# Machine-learning estimates for real and hypothetical materials (not calculations)

At the ML-r2SCAN+rVV10 with HSE06 band edges level, Cmcm YSi(111) on Fd-3m C(100), fit 3 (remark: this method failed a lab check) shows a φBn of 4.32 eV.

At the ML-r2SCAN+rVV10 with HSE06 band edges level, Pd(100) deposited on Sr4P2O(001), fit 3 (remark: this method failed a lab check) shows a φBn of 0.52 eV.

At the ML-r2SCAN+rVV10 with HSE06 band edges level, FeRh(110) deposited on BaNb2O6(001) (remark: this method failed a lab check) shows a φBn of 0.66 eV.

At the ML-r2SCAN+rVV10 with HSE06 band edges level, Fm-3m Pt(100) on P-3m1 MgBr2(0001), fit 2 (remark: this method failed a lab check) shows a φBn of 2.29 eV.